Estimated by a model fitted to DFT

Calculations on cubic ZrMo2(111)/C15 LuIr2(111) with ML-r2SCAN+rVV10 yield a work of separation per unit area of 6.2 J/m².
With ML-r2SCAN+rVV10, we obtain for orthorhombic Ti3B4(001)/hexagonal Zr5Si3(10-10) a work of separation per unit area of 3.4 J/m².
With ML-r2SCAN+rVV10, we obtain for hexagonal Re(10-10)/tetragonal Zr3Te(100) a work of separation per unit area of 3.7 J/m².
Calculations on CsCl-type HoHg(100)/C49 ZrSi2(010) with ML-r2SCAN+rVV10 yield a work of separation per unit area of 3.7 J/m².
Calculations on TiSi2(010) (Fddd)/tetragonal VNi3(101) with ML-r2SCAN+rVV10 yield a work of separation per unit area of 4.6 J/m².
With ML-r2SCAN+rVV10, we obtain for cubic Laves phase YPt2(111)/orthorhombic Ag2SeO4(001) (remark: this method failed a lab check: work of separation) a work of separation per unit area of 2.8 J/m².
With ML-r2SCAN+rVV10, we obtain for fcc Cu(100)/tetragonal FePd(001) a work of separation per unit area of 3.2 J/m².
Calculations on tetragonal YB4(110)/hexagonal MgB2(0001) with ML-r2SCAN+rVV10 yield a work of separation per unit area of 3.7 J/m².